ML estimates (not calculations)

Within ML-DFT-r2SCAN, La₃Cr₃B₂Mo₅Pt₇ (Cm, monoclinic) is found to have a room-temperature resistivity of 125 μΩ-cm.

NiRh2Se4 (Fd-3m) was studied in ML-DFT-r2SCAN, where its room-temperature resistivity equals 106 μΩ-cm.

SmFeP (P6₃/mmc, hexagonal) was studied in ML-DFT-r2SCAN, where its room-temperature resistivity equals 78 μΩ-cm.

Rh₂InGa (P-3m1, trigonal) was studied in ML-PBEsol + SOC, where its room-temperature resistivity equals 9.0 μΩ-cm.

YCuZn₄ (P-6m2, hexagonal) was studied in ML-DFT-r2SCAN, where its room-temperature resistivity equals 16.6 μΩ-cm.

Within ML-PBEsol + SOC, Cr₃AlC₂ (P6₃/mmc, hexagonal) is found to have a room-temperature resistivity of 50 μΩ-cm.

Within ML-DFT-PBEsol, MnAl₃B₂ (Pbcn, orthorhombic) is found to have a room-temperature resistivity of 50 μΩ-cm.

Within ML-DFT-r2SCAN, Cr₂As₃P (I-43m, cubic) is found to have a room-temperature resistivity of 82 μΩ-cm.

Sr₂Li₂ZrSn₄ (C2/c, monoclinic) was studied in ML-DFT-r2SCAN, where its room-temperature resistivity equals 91 μΩ-cm.

Within ML-DFT-PBEsol, Sr₆Sb₂N (P2₁/c, monoclinic) is found to have a room-temperature resistivity of 116 μΩ-cm.

FeMoMn₂ (Fm-3m, cubic) was studied in ML-DFT-PBEsol, where its room-temperature resistivity equals 32.2 μΩ-cm.

Ca2Au6Si3 (P-62m) was studied in ML-DFT-r2SCAN, where its room-temperature resistivity equals 45.6 μΩ-cm.

Y₂HfTa₂Ge₄ (P2₁, monoclinic) was studied in ML-DFT-r2SCAN, where its room-temperature resistivity equals 63 μΩ-cm.

Within ML-DFT-PBEsol, Ba₂SrAg₃ (P4/mmm, tetragonal) is found to have a room-temperature resistivity of 29.2 μΩ-cm.

Within ML-DFT-r2SCAN, LaFeCuC (P4/nmm, tetragonal) is found to have a room-temperature resistivity of 44.1 μΩ-cm.

Within ML-PBEsol + SOC, PtSe2 (P-3m1) is found to have a room-temperature resistivity of 37.3 μΩ-cm.

Within ML-DFT-r2SCAN, Ta₃HgS (Pnma, orthorhombic) is found to have a room-temperature resistivity of 98 μΩ-cm.

Within ML-PBEsol + SOC, TiPSn₂ (P4/nmm, tetragonal) is found to have a room-temperature resistivity of 28.2 μΩ-cm.

LiCa₂Al (Fm-3m, cubic) was studied in ML-DFT-r2SCAN, where its room-temperature resistivity equals 49 μΩ-cm.

Ca3Al3Fe5Ir5 (P-4m2) was studied in ML-DFT-PBEsol, where its room-temperature resistivity equals 69 μΩ-cm.

Nd₂CuRhO₆ (P2₁/c, monoclinic) was studied in ML-DFT-r2SCAN, where its room-temperature resistivity equals 94 μΩ-cm.

LuHfZnGa₃Al₁₀ (P4mm, tetragonal) was studied in ML-DFT-r2SCAN, where its room-temperature resistivity equals 12.3 μΩ-cm.

WPd₄ (I4/m, tetragonal) was studied in ML-DFT-r2SCAN, where its room-temperature resistivity equals 27.3 μΩ-cm.

Within ML-PBEsol + SOC, Ru2CuSn (Ama2) is found to have a room-temperature resistivity of 37.8 μΩ-cm.